Surrogate-model predictions

Nb(110) on top of Si2N2O(110) by ML-r2SCAN+rVV10 (remark: this method failed its lab check) → work of interfacial separation per unit area 2.56 J/m²
RbLuSe2(11-20) on top of GaS(0001) by ML-r2SCAN+rVV10 → interface separation energy 0.25 J/m²